# Output of a DFT surrogate for materials that may not exist

Compound; Symmetry; Method; Splitting between the top valence band and the next same-spin band [eV]
B5CuO10Sc; #14; ML-DFT (r2SCAN); 0.001
Ba4Cl16Mn3Tc; #157; ML-r2SCAN+rVV10; 0.027